Neither calculated nor measured, every value below is a machine-learned model's estimate of what the named method would find. Some random noise has been added.

Estimated r2SCAN+rVV10 relaxed adhesion energy (work per area to split the interface, minimized over which surface keeps the impurity) for In(101) on MoC(10-11) with 0.17 ML of boron trapped beneath the film (remark: this method has passed no lab check, and failed one on pairs that react): 2.2 J/m².
The entry for Mo(110)/N-terminated Ta2N(11-21) with nitrogen at 0.50 monolayer coverage between film and substrate (remark: this method has passed no lab check, and failed one on pairs that react) records the estimated r2SCAN+rVV10 relaxed adhesion energy (work per area to split the interface, minimized over which surface keeps the impurity) as 3.4 J/m².
At the estimated r2SCAN level, the relaxed separation work for the interface between W(110) and RhSi(001) containing 5.7e14 carbon atoms per square centimetre (remark: not checked against measurements) is 2.3 J/m².
Going by estimated r2SCAN+rVV10, the relaxed separation work (lower of the values for leaving the impurity on the film or on the substrate) for a film of CuPd(110) on rutile-structured GeO2(110) with oxygen impurities at 5.6e14 cm⁻² at the interface (remark: this method failed a lab check: a work of adhesion's change between two substrates) should be 1.3 J/m².
The entry for the Ru(0001)/tetragonal zirconia-structured HfO2(001) interface after the addition of 13.1 atoms of hydrogen per square nanometre (remark: this method failed a lab check: a work of adhesion's change between two substrates) records the estimated r2SCAN+rVV10 work of separation after relaxation as about 0.5 J/m².
For the relaxed work of separation (cost per unit area of detaching the film, with the impurity on the more favourable face) for the interface between Au(111) and YOF(0001) containing 4.0 zirconium atoms per square nanometre (remark: not checked against measurements), the estimated r2SCAN value is 0.8 J/m².
Here the relaxed separation work for Mo-terminated MoB2(0001) coated with Bi(0001), with 7.2 atoms of zirconium per square nanometre at the boundary (remark: not checked against measurements) is given by estimated r2SCAN as 2.5 J/m².
The estimated r2SCAN+rVV10 functional places the film-substrate work of separation (including relaxation, with the impurity remaining on the surface where it is more stable) for In(101) in contact with Ta-terminated Ta2N(0001) across an interface containing 1/2 ML of oxygen (remark: this method has passed no lab check, and failed one on pairs that react) at 1.45 J/m².
The short answer is that the estimated r2SCAN+rVV10 relaxed work of separation (impurity left on the energetically preferred surface) for TaN-terminated Ta2N(11-21) coated with Mo(110), with titanium at an areal density of 13.7 nm^-2 at the boundary (remark: this method has passed no lab check, and failed one on pairs that react) is 4.5 J/m².
This section concerns the Au(001)/β-gallia-structured Ga2O3(010) boundary decorated with aluminum at an areal density of 2.9 nm^-2 (remark: this method failed a lab check: a work of adhesion's change between two substrates), whose relaxed separation energy per unit area in estimated r2SCAN+rVV10 is about 2.1 J/m².
For an interface holding 7.9 carbon atoms per square nanometre between Rh(001) and polar orthorhombic hafnia-structured HfO2(100) (remark: this method failed a lab check: a work of adhesion's change between two substrates), estimated r2SCAN+rVV10 gives the interfacial work of separation as 0.6 J/m².
We consider the Sn(100)/ZnAl2O4(001) stack with 3/4 ML of zirconium between the layers (remark: this method failed a lab check: a work of adhesion's change between two substrates), for which the estimated r2SCAN+rVV10 interfacial work of separation (both surfaces relaxed, impurity retained by the one that binds it more strongly) is 2.0 J/m².
For the work of separation of Mo(110) on Hf-terminated SrHfO3(101) with hydrogen at a dose of 1.4e15 cm^-2 where the two meet (remark: not checked against measurements), estimated r2SCAN yields 0.26 J/m².
At the estimated r2SCAN level, the relaxed separation energy per unit area for the Nb(110)/baddeleyite-structured HfO2(-111) interface with a sheet density of 3.4e14 nitrogen atoms per cm² (remark: not checked against measurements) is 1.5 J/m².
The estimated r2SCAN+rVV10 number for the interfacial work of separation (both surfaces relaxed, impurity retained by the one that binds it more strongly) of Ru(0001) on tetragonal zirconia-structured HfO2(001) with a sheet density of 2.6e14 nitrogen atoms per cm² between them (remark: this method failed a lab check: a work of adhesion's change between two substrates) is 1.68 J/m².
The estimated r2SCAN+rVV10 prediction for the impurity-modified work of separation of Ir(111) in contact with O-terminated PtCoO2(0001) across an interface containing 12.5 nitrogen atoms per square nanometre (remark: this method has passed no lab check, and failed one on pairs that react) is about 0.40 J/m².
Entry for B-terminated ZrB2(0001) coated with La(111), with an amount of fluorine equivalent to 0.57 ML at the boundary (remark: this method has passed no lab check, and failed one on pairs that react): estimated r2SCAN+rVV10 relaxed separation energy per unit area = 4.34 J/m².
